# Predictions of a model fitted to DFT for possibly hypothetical materials (not first-principles results)

When NbNAg<sub>2</sub> (space group No. 59) is calculated with ML-r2SCAN, the reflectance (650 nm) is 57 %. When Se vacancy in Mg4SeO3 (space group P-43m) (in the growth that favours it most) is calculated with ML-r2SCAN with HSE06 band edges (remark: further charges may be stable), the formation energy with Fermi level at valence band top (charge +2) is -3.3 eV. When Li4GeS4 (space group Pnma) is calculated with ML-r2SCAN, the vibrational free energy (100 K) is 45 meV/atom. We ran ML-r2SCAN on the Sr-Ca-Rh compound Sr<sub>2</sub>Ca<sub>6</sub>Rh (space group No. 1) and found that its elastic constant (C12) is 10 GPa.